Estimated by a model fitted to DFT

a film of MnTe (10$\bar{1}$2) on CaMoO$_{4}$ (101) was studied in surrogate r2SCAN+rVV10, where its separation work equals 0.6 J m-2.
a film of In (101) on FeAl$_{6}$ (001) was studied in surrogate r2SCAN+rVV10, where its separation work equals 1.6 J m-2.
a film of Lu (0001) on Ti$_{2}$N (110) was studied in surrogate r2SCAN+rVV10, where its separation work equals 3.4 J m-2.
Within surrogate r2SCAN+rVV10, a film of Rh (111) on TlBr (100) (remark: this method failed a lab check: work of separation) is found to have a separation work of 0.8 J m-2.
Within surrogate r2SCAN+rVV10, a film of TaN (10$\bar{1}$0) [P$\bar{6}$m2] on 1T'-MoTe$_{2}$ (001) is found to have a separation work of 0.5 J m-2.
Within surrogate r2SCAN+rVV10, a film of Al (100) on ZrS$_{2}$ (0001) (remark: this method failed a lab check: work of separation) is found to have a separation work of 0.5 J m-2.
a film of PtAs$_{2}$ (100) on CuRhO$_{2}$ (01$\bar{1}$2) was studied in surrogate r2SCAN+rVV10, where its separation work equals 1.9 J m-2.
Within surrogate r2SCAN+rVV10, Pd(111) on TaSi2(0001) (C40 structure) (remark: this method has passed no lab check, and failed one on pairs that react) is found to have an ideal work of separation (W$_{sep}$) of 4.5 J m-2.